Compound & Symmetry & Functional & Remark & Result \\
\hline
amorphous Ga12Se73S15 & - & ML-HSE & a learned potential made the glass & predicted electronic band gap ignoring tail states 1.94 eV \\
Ca-terminated orthorhombic perovskite-type CaZrO$_{3}$(010) covered by Rh(111) & - & ML-r2SCAN+rVV10 with HSE06 band edges & - & Schottky barrier to the conduction band 2.37 eV \\
cubic ZrIr$_{3}$(111)/cubic SrS(100) & - & ML-r2SCAN+rVV10 with HSE06 band edges & this method failed a lab check & Schottky barrier to the conduction band 0.73 eV \\
a-Ho$_{0.8}$Ge$_{0.2}$O$_{1.37}$N$_{0.15}$/4H-SiC stack & - & ML-r2SCAN with hybrid band edges & a learned potential made the glass; this method failed a lab check; 4f levels left out & conduction band offset E$_{c}$(Ho$_{0.8}$Ge$_{0.2}$O$_{1.37}$N$_{0.15}$) − E$_{c}$(4H-SiC) 0.10 eV \\
1L PtS$_{2}$ in contact with Mo(100) & - & ML-r2SCAN+rVV10 with HSE06 band edges & this method failed a lab check & Schottky barrier to the conduction band 1.73 eV \\
rhombohedral Li$_{2}$Hf$_{3}$Te$_{7}$ & No. 146 & ML-r2SCAN+rVV10 & - & hole mass 0.46 m_0 \\
In$_{0.6875}$Al$_{0.3125}$As$_{0.6875}$P$_{0.3125}$/InAsP (P fraction 0.6875) on a (110) AlP substrate & - & ML-HSE06+SOC & this method failed a lab check & conduction band offset E$_{c}$(InAs$_{0.3125}$P$_{0.6875}$) − E$_{c}$(In$_{0.6875}$Al$_{0.3125}$As$_{0.6875}$P$_{0.3125}$) -0.18 eV \\
1L GaTe in contact with Pb(110) & - & ML-r2SCAN+rVV10 with HSE06 band edges & this method failed a lab check & Schottky barrier to the conduction band 0.43 eV \\
amorphous germanium-arsenic-antimony (10 at.% Ge, 27 at.% As and 63 at.% Sb) & - & ML-r2SCAN+D3 & a learned potential made the glass & formation energy per atom 0.00 eV atom⁻¹ \\
crystalline ReZr/a-Al$_{2}$O$_{3}$ stack & - & ML-r²SCAN & a learned potential made the glass & unrelaxed W$_{ad}$ 3.89 J/m2 \\
double-layer Li$_{2}$MoS$_{4}$ & - & ML-r2SCAN+rVV10 & this method failed a lab check & work of adhesion (W$_{ad}$) 0.193 J/m2 \\
Al4Cu8Ge3 & Pbam & ML-r²SCAN & - & bulk modulus 122 GPa \\